Estimates for ideal, clean interfaces

P$\bar{3}$m1 HfSe$_{2}$(0001)/C2/c Bi$_{2}$Ti$_{4}$O$_{11}$(201) stack
functional: estimated r2SCAN+rVV10
work of separation: 0.42 J/m²

P$\bar{3}$1m Ta$_{2}$N(11$\bar{2}$$\bar{1}$)/Fd$\bar{3}$m LaRu$_{2}$(111) stack
functional: estimated r2SCAN+rVV10
work of separation: 2.98 J/m²